ML estimates for materials that may not exist:

ML-r²SCAN+rVV10 gives a cubic TiN(100)/β-BaCu4S3(011) stack an interface dipole potential of -1.2 eV.

ML-r²SCAN+rVV10 predicts that a tetragonal TaO2(110)/cubic Si(100) stack, fit 4 has an interface dipole potential of -0.9 eV.

ML-r²SCAN+rVV10 predicts that a fcc Pt(111)/cubic SrCl2(111) stack has an interface dipole potential of 0.9 eV.

ML-r²SCAN+rVV10 predicts that a tetragonal CaO2(001)/rhombohedral MgAl2Se4(0001) stack, fit 2 has an interface dipole potential of 0.1 eV.

ML-r²SCAN+rVV10 predicts that a rhombohedral B6As(01-12)/trigonal SrMg2N2(0001) stack has an interface dipole potential of 2.2 eV.

ML-r²SCAN+rVV10 gives a hexagonal BaNiO3(10-10)/rutile CoF2(100) stack an interface dipole potential of -1.9 eV.

ML-r²SCAN+rVV10 predicts that a hexagonal MoTe2(0001)/tetragonal AlInP2(001) [zincblende (100)] stack has an interface dipole potential of -0.3 eV.

ML-r²SCAN+rVV10 predicts that Pnnm CaCl2(110) on P63/mmc MoSe2(0001) has an interface dipole potential of 0.2 eV.

ML-r²SCAN+rVV10 predicts that an orthorhombic ScAlN2(110) [wurtzite (10-10)]/orthorhombic PbZrO3(001) stack has an interface dipole potential of 0.2 eV.

ML-r²SCAN+rVV10 predicts that a fcc Cu(100)/tetragonal MgF2(101) stack has an interface dipole potential of 0.4 eV.

ML-r²SCAN+rVV10 gives a tetragonal Ag4SiO4(111)/tetragonal ZrO2(100) stack, fit 2 an interface dipole potential of 0.4 eV.

ML-r²SCAN+rVV10 predicts that an orthorhombic Sr2Si(001)/rhombohedral InSe(0001) stack has an interface dipole potential of -2.0 eV.

ML-r²SCAN+rVV10 gives Pm-3m YMg(100) on P63mc AlN(10-10) an interface dipole potential of -0.6 eV.

ML-r²SCAN+rVV10 gives a cubic NbC(100)/cubic SrSe(100) stack, fit 2 an interface dipole potential of 0.7 eV.

ML-r²SCAN+rVV10 predicts that Amm2 KNbO3(010) on P-1 Nb2Se9(010) has an interface dipole potential of -0.6 eV.

ML-r²SCAN+rVV10 predicts that a cubic ZrO2(111)/hexagonal MoSe2(0001) stack has an interface dipole potential of 0.1 eV.

ML-r²SCAN+rVV10 gives P63/mmc Ti(0001) on R-3m B6As(10-11) an interface dipole potential of -0.2 eV.

ML-r²SCAN+rVV10 predicts that a TiO2(112) [I4_1/amd]/rock-salt NiO(100) stack has an interface dipole potential of 0.9 eV.

ML-r²SCAN+rVV10 predicts that an orthorhombic AuSn4(010)/tetragonal MgF2(100) stack has an interface dipole potential of -0.2 eV.

ML-r²SCAN+rVV10 predicts that R-3m AgScO2(0001) on I41/amd ZrSiO4(110) has an interface dipole potential of -0.3 eV.

ML-r²SCAN+rVV10 predicts that P43212 ZnP2(001) on I-42d ZnGeP2(110) has an interface dipole potential of -0.6 eV.

ML-r²SCAN+rVV10 gives I4/mmm NbGa3(001) on I-42m Cu2CdGeSe4(001) an interface dipole potential of 0.0 eV.

ML-r²SCAN+rVV10 gives an orthorhombic Ca2Ge(100)/cubic InP(111)B stack an interface dipole potential of -2.0 eV.

ML-r²SCAN+rVV10 gives a rhombohedral TlBiS2(10-14)/anti-Ruddlesden-Popper Ca4P2O(101) stack an interface dipole potential of 1.5 eV.

ML-r²SCAN+rVV10 predicts that a cubic BAs(111)B/orthorhombic GeSe(100) stack has an interface dipole potential of 1.1 eV.

ML-r²SCAN+rVV10 predicts that a tetragonal ZnF2(100)/chalcopyrite MgGeP2(110) stack has an interface dipole potential of 0.5 eV.

ML-r²SCAN+rVV10 predicts that a half-Heusler TmNiSb(110)/hexagonal ZnO(11-20) stack has an interface dipole potential of -0.8 eV.

ML-r²SCAN+rVV10 gives an orthorhombic YGe3(001)/monoclinic ZrS3(001) stack an interface dipole potential of -1.0 eV.

ML-r²SCAN+rVV10 gives P4/mmm CoPt(101) on Cmcm BaPdS2(010), fit 2 an interface dipole potential of 2.1 eV.

ML-r²SCAN+rVV10 gives a X1-La2SiO5(100)/orthorhombic SiS2(100) stack an interface dipole potential of 0.0 eV.

ML-r²SCAN+rVV10 gives a hexagonal MoTe2(0001)/chalcopyrite AgGaTe2(101) stack an interface dipole potential of -0.1 eV.

ML-r²SCAN+rVV10 gives R3m BaTiO3(11-20) on Cmcm DyCl3(010) an interface dipole potential of 0.0 eV.